At the ML-r2SCAN+rVV10 with HSE06 band edges level, chlorine substituting for sulfur (Cl_S) in orthorhombic CuKS (No. 62) (remark: further charges may be stable) shows a (0/+1) level relative to the valence band maximum of 1.76 eV.